Machine-learning estimates, not calculations

## C2/c GdNbO4(010) on top of I4_1/a SrZnF4(112)
ML-estimated r²SCAN+rVV10 results
ideal work of separation (W_sep): 1.3 J m⁻²

## Fm-3m CaF2(111) on top of Fm-3m CsH(100)
ML-estimated r²SCAN+rVV10 results
ideal work of separation (W_sep): 0.3 J m⁻²

## Pm-3m NiAl(110) on top of R-3 Mo3Te4(01-12)
ML-estimated r²SCAN+rVV10 results
ideal work of separation (W_sep): 1 J m⁻²

## I4/mmm In(001) on top of I-4 Cu2ZnGeTe4(100)
ML-estimated r²SCAN+rVV10 results
remark: this method failed a lab check: work of separation
ideal work of separation (W_sep): 0.9 J m⁻²

## Ca(111) bonded to La2SiO5(−101) (X1 oxyorthosilicate type)
ML-estimated r²SCAN+rVV10 results
remark: this method failed a lab check: a work of adhesion's change between two substrates
separation work: 1 J m⁻²

## P6_3/mmc Zr(0001) on top of I4/mcm Hf2Si(101)
ML-estimated r²SCAN+rVV10 results
ideal work of separation (W_sep): 3.5 J m⁻²

## Fm-3m Rh2P(111) on top of Fd-3m LaNi2(111)
ML-estimated r²SCAN+rVV10 results
ideal work of separation (W_sep): 2.8 J m⁻²

## P2_1/m MoTe2(001) on top of Fm-3m HfN(100)
ML-estimated r²SCAN+rVV10 results
ideal work of separation (W_sep): 1.5 J m⁻²

## Pnma La2TiO5(100) on top of Fm-3m AgCl(110)
ML-estimated r²SCAN+rVV10 results
ideal work of separation (W_sep): 1.4 J m⁻²

## Fm-3m ErAs(100) on top of P6_3/mmc Cr2AlC(0001)
ML-estimated r²SCAN+rVV10 results
ideal work of separation (W_sep): 2.8 J m⁻²

## Cmcm ZrGe2(001) on top of Fddd Sc2S3(001)
ML-estimated r²SCAN+rVV10 results
remark: this method failed a lab check: work of separation
ideal work of separation (W_sep): 0.9 J m⁻²

## I4/m Nb5Se4(110) on top of Fm-3m PbS(100)
ML-estimated r²SCAN+rVV10 results
remark: this method failed a lab check: work of separation
ideal work of separation (W_sep): 0.6 J m⁻²

## Fm-3m Ir2P(100) on top of Fd-3m Ge(100)
ML-estimated r²SCAN+rVV10 results
remark: this method failed a lab check: work of separation
ideal work of separation (W_sep): 4.9 J m⁻²

## Pa-3 RuTe2(110) on top of P4_2/mnm TiO2(110)
ML-estimated r²SCAN+rVV10 results
ideal work of separation (W_sep): 0.6 J m⁻²

## P4_2/mnm MoO2(101) on top of P6_3/mmc K3P(10-10)
ML-estimated r²SCAN+rVV10 results
remark: this method failed a lab check: work of separation
ideal work of separation (W_sep): 1 J m⁻²

## I4/mmm SnF4(001) on R-3m AgInO2(01-12)
ML-estimated r²SCAN+rVV10 results
ideal work of separation (W_sep): 0.4 J m⁻²

## Pnma MoO3(100) on top of Pnma LaGaO3(100)
ML-estimated r²SCAN+rVV10 results
ideal work of separation (W_sep): 0.7 J m⁻²

## Ga(010) bonded to MoB2(01−12) (rhombohedral MoB2 type)
ML-estimated r²SCAN+rVV10 results
remark: this method has passed no lab check, and failed one on pairs that react
separation work: 2.7 J m⁻²

## Pm-3m TmTl(111) on top of Fd-3m LuRh2(111)
ML-estimated r²SCAN+rVV10 results
ideal work of separation (W_sep): 3.8 J m⁻²

## Pm-3m Ti3AlC(100) on P-6m2 LiPd(10-10)
ML-estimated r²SCAN+rVV10 results
ideal work of separation (W_sep): 3.3 J m⁻²

## Pnma Ru2Si(001) on R-3m Ba2NF(10-14)
ML-estimated r²SCAN+rVV10 results
remark: this method failed a lab check: work of separation
ideal work of separation (W_sep): 2.2 J m⁻²

## Pb(001) bonded to PdSi(111) (MnP type)
ML-estimated r²SCAN+rVV10 results
remark: this method has passed no lab check, and failed one on pairs that react
separation work: 1.4 J m⁻²

## P4/mbm V3B2(110) on I4/mcm Ta2Si(101)
ML-estimated r²SCAN+rVV10 results
ideal work of separation (W_sep): 5.3 J m⁻²

## I4_1/amd Mg2NF(100) on top of R-3m RbSmO2(10-14)
ML-estimated r²SCAN+rVV10 results
ideal work of separation (W_sep): 0.9 J m⁻²

## Pm-3m CuAu3(100) on Pm-3m TmAu(100)
ML-estimated r²SCAN+rVV10 results
ideal work of separation (W_sep): 3.4 J m⁻²

## C2/m Ni3Sn4(20-1) on Immm Rb2PtS2(011)
ML-estimated r²SCAN+rVV10 results
remark: this method failed a lab check: work of separation
ideal work of separation (W_sep): 0.5 J m⁻²

## Pm-3m YAg(110) on R-3m Bi(01-12)
ML-estimated r²SCAN+rVV10 results
ideal work of separation (W_sep): 1.7 J m⁻²

## Pm-3m CoGa(110) on top of Pm-3m MgAu(111)
ML-estimated r²SCAN+rVV10 results
ideal work of separation (W_sep): 2.2 J m⁻²

## Rh(111) bonded to WSi-terminated W5Si3(110) (W5Si3 type)
ML-estimated r²SCAN+rVV10 results
remark: this method has passed no lab check, and failed one on pairs that react
separation work: 5.2 J m⁻²

## Fm-3m Ca(110) on top of Fd-3m LiZn(100)
ML-estimated r²SCAN+rVV10 results
ideal work of separation (W_sep): 1.2 J m⁻²

## Pbcn AlTaO4(010) on top of P-31m Li2ZrF6(10-10)
ML-estimated r²SCAN+rVV10 results
ideal work of separation (W_sep): 1.4 J m⁻²

## Pm-3m Ti3AlN(110) on top of I4_1md NbP(101)
ML-estimated r²SCAN+rVV10 results
ideal work of separation (W_sep): 4.5 J m⁻²